Machine-learning estimates, not calculations

ML-hybrid DFT (HSE06) gives a defect pair of a lithium substitutional on hafnium and a magnesium substitutional on hafnium (Li_{Hf}–Mg_{Hf}) in m-hafnium dioxide a binding energy (Fermi energy at mid-gap, energy cost of separating the pair) of -1.08 eV.
ML-estimated hybrid DFT (HSE06) gives a defect pair of an arsenic substitutional on silicon and lithium in an interstitial position (As_{Si}–Li_{i}) in 4H-carborundum a binding energy (As_{Si}^{1+} + Li_{i}^{1+} ⇌ (As_{Si}-Li_{i})^{2+}, energy cost of separating the pair) of -0.39 eV.
ML-hybrid DFT (HSE06) gives a defect pair of a copper substitutional on gallium and carbon in an interstitial position (Cu_{Ga}–C_{i}) in beta-gallia (C2/m, No. 12) a binding energy (neutral pair from neutral constituents, energy cost of separating the pair) of 3.86 eV.